These calculated values have been blurred a little, so none is exact.

The transition level above valence band (+1/-1) for a substitutional fluorine impurity at the oxygen site (F_{O}) in polar orthorhombic hafnium(IV) oxide (Pca2_1, orthorhombic), according to approximate DFT-HSE06, is about 5.61 eV.
Our approximate DFT-r2SCAN estimate of the transition level above valence band (-1/-2) for a substitutional silicon impurity at the hafnium site paired with a substitutional tantalum impurity at the hafnium site (Si_{Hf}–Ta_{Hf}) in ordered Hf0.5Zr0.5O2 (Pc, monoclinic, an ordered alloy) (remark: some electrons of Si_Hf–Ta_Hf(-2) may be the host's own) is about 4.23 eV.
In this work, the transition level above valence band (0/-1) for a substitutional carbon impurity at the oxygen site paired with a substitutional carbon impurity at the oxygen site (C_{O}–C_{O}) in sapphire (aluminum(III) oxide) (remark: a level of C_O–C_O may be missing) at the approximate DFT-r2SCAN level is 4.1 eV.
Going by approximate PBE0, the transition level above valence band (+2/+1) for O vacancy in rhombohedral LaAlO3 (R-3c) should be about 3.43 eV.
The approximate DFT-r2SCAN result for the transition level above valence band (+1/0) of Fe on Al's site in α-Al2O3 (R-3c) is 1.03 eV.
Note that the approximate DFT-HSE06 transition level above valence band (+1/0) for F on O's site in rutile TiO2 (P42/mnm) (remark: sensitive to the host's soft mode) is 3.50 eV.
For a substitutional aluminum impurity at the silicon site paired with a hydrogen interstitial defect (Al_{Si}–H_{i}) in zircon-type hafnium(IV) silicate, the transition level above valence band (0/-2) at the approximate DFT-r2SCAN level of theory is 4.6 eV.
Evaluating the transition level above valence band (+3/+2) for a substitutional magnesium impurity at the hafnium site paired with a substitutional nitrogen impurity at the oxygen site (Mg_{Hf}–N_{O}) in ordered Hf0.5Zr0.5O2 (Pc, monoclinic, an ordered alloy) with approximate PBE0 gives 1.40 eV.
For the transition level above valence band (+1/0) for a substitutional boron impurity at the silicon site paired with the oxygen vacancy (B_{Si}–V_{O}) in zircon-type hafnium(IV) silicate, the approximate DFT-HSE06 value is about 4.82 eV.
Based on approximate DFT-HSE06, the transition level above valence band (0/-3) for a substitutional carbon impurity at the phosphorus site paired with the indium vacancy (C_{P}–V_{In}) in InP (indium monophosphide) (remark: C_P–v_In(0) can rearrange into a lower defect; C_P–v_In can rearrange into a lower defect) is estimated at 0.69 eV.
We consider a gallium-on-arsenic antisite paired with a substitutional silicon impurity at the arsenic site (Ga_{As}–Si_{As}) in GaAs (gallium monoarsenide), for which the approximate DFT-HSE06 transition level above valence band (-1/-2) is about 0.79 eV.
For the nitrogen vacancy paired with a hydrogen interstitial defect (V_{N}–H_{i}) in zinc-blende boron nitride (remark: v_N–H_i(-1) can rearrange into a lower defect; v_N–H_i can rearrange into a lower defect), approximate DFT-r2SCAN gives the transition level above valence band (0/-1) as 4.29 eV.
Next is a substitutional zinc impurity at the tin site paired with a substitutional zinc impurity at the tin site (Zn_{Sn}–Zn_{Sn}) in rutile tin(IV) oxide (remark: the host may rearrange around Zn_Sn–Zn_Sn(+2); the host may rearrange around Zn_Sn–Zn_Sn(0)), where approximate PBE0 puts the transition level above valence band (+2/0) at 0.3 eV.
Q: What is the approximate PBE0 transition level above valence band (+1/-3) for a substitutional niobium impurity at the hafnium site paired with the hafnium vacancy (Nb_{Hf}–V_{Hf}) in monoclinic hafnium(IV) oxide (P2_1/c, monoclinic) (remark: the host may rearrange around Nb_Hf–v_Hf(+1); Nb_Hf–v_Hf can rearrange into a lower defect)? A: 2.22 eV.
What does approximate DFT-r2SCAN give for the transition level above valence band (+1/0) of a substitutional lithium impurity at the gallium site paired with the oxygen vacancy (Li_{Ga}–V_{O}) in monoclinic gallium sesquioxide? about 0.2 eV.
